Crystal, Space group, Theory, Vibrational free energy (600 K) [meV/atom]
CaBr2, P-31m, ML-r2SCAN+rVV10, -212